# Output of a DFT surrogate for possibly hypothetical materials (not calculations)

With ML-HSE06 on a learned potential's paths, we obtain for interstitial Se (Se$_{\mathrm{i}}$) diffusion in CaSe$_{3}$ [P-42$_{1}$m, tetragonal] (ion charge: 2, path: the easiest) an E$_{m}$ of 0.31 eV.

Calculations on S-site F in RhSbS [P2$_{1}$3, cubic] with ML-DD-RSH-CAM (remark: further charges may be stable) yield a (+/0) level relative to the valence band maximum of 1.25 eV.

Calculations on the (010) face of LuBiO$_{4}$ [C2/c, monoclinic] with ML-r²SCAN yield a r2SCAN-calculated fluorine adsorption energy ΔE_F of 1.40 eV.

With ML-HSE, we obtain for Tl$_{3}$BSe$_{3}$ [P2$_{1}$/m, monoclinic] a predicted electronic band gap of 1.21 eV.